Rough figures, taken from calculations and perturbed at random

Calculations on arsenic substituting for silicon next to interstitial nitrogen in diamond cubic Si (Fd-3m) with approximate HSE06 yield a neutral binding energy of 1.33 eV.
Calculations on Be occupying one B site adjacent to one Si atom in place of a host B atom in h-BN with approximate HSE06 yield a defect-pair binding energy for Be_B(-1) + Si_B(+1) → Be_B–Si_B(0) of 0.96 eV.
With approximate HSE06, we obtain for the In monovacancy paired with the Hf-on-In substitution at nearest-neighbour distance in InGaZnO4 (P2/m) (an ordered alloy) (remark: Hf_In–v_In can rearrange into a lower defect; the host may rearrange around v_In(0)) a E_B (neutral) of 1.41 eV.
With approximate HSE06, we obtain for Zn in place of one Al atom beside a Ga atom occupying an Al site in sapphire (Al2O3) a binding energy when E_F lies at the valence band's top of -0.42 eV.
Calculations on the interstitial N atom in W (Im-3m) (bcc) with approximate r2SCAN yield a migration barrier (in all three dimensions) of 0.87 eV.
With approximate HSE06, we obtain for the 1NN complex of B occupying one C site with substitutional B on the C site in diamond a reaction energy gain for B_C(-1) + B_C(-1) + h⁺ → B_C–B_C(-1) of 0.2 eV.
Calculations on Sn on the Si sublattice and a vacancy on the Si sublattice on neighbouring sites in alpha-quartz SiO2 (P3221) with approximate HSE06 (remark: Sn_Si–v_Si(-4) may not be converged; Sn_Si–v_Si can rearrange into a lower defect; v_Si(-4) may not be converged) yield a stabilization energy of the pair in Sn_Si(0) + v_Si(-4) → Sn_Si–v_Si(-4) of 1.92 eV.
With approximate r2SCAN, we obtain for diffusing Ca interstitials in charge state +2 in Y2O3 (bixbyite) a migration enthalpy (in all three dimensions) of 1.53 eV.
Calculations on Al on Si's site next to Ti on Si's site in 4H-SiC with approximate HSE06 yield a binding energy evaluated at the conduction band's bottom of -0.07 eV.
With approximate HSE06, we obtain for Al at a site normally held by Ga next to substitutional Al on the Ga site in wurtzite GaN a binding energy associated with Al_Ga(0) + Al_Ga(0) → Al_Ga–Al_Ga(0) of 0.24 eV.
With approximate HSE06, we obtain for interstitially diffusing H carrying total charge +1 in ZrO2 (monoclinic) a migration barrier (within the (1 0 0) plane) of 0.57 eV.
Calculations on S on Ge's site next to Si on Ge's site in germanium with approximate HSE06 yield a stabilization energy of the pair in S_Ge(+2) + Si_Ge(0) → S_Ge–Si_Ge(+2) of -0.21 eV.